Q: What does ML-r²SCAN give for Zn3Ni2Ti3 (P-62m, no. 189)?
A: The energy of formation is -0.3 eV/atom.

Task: estimate the ML-HSE06+SOC result for the In0.1875Al0.8125As0.875Sb0.125/In0.3125Al0.3125Ga0.375As heterojunction, (110) orientation, at the in-plane lattice constant of GaAs (remark: this method failed a lab check).
Answer: electron barrier from the first layer into the second 0.0 eV